# ML estimates for known or invented materials

ML-r²SCAN predicts that AgNi4Al8 (I4/mmm) has an elastic stiffness constant C$_{13}$ of 72 GPa. ML-r²SCAN gives Ca$_{3}$CuGa$_{3}$ (#12) a reflectivity at 450 nm of 52 %.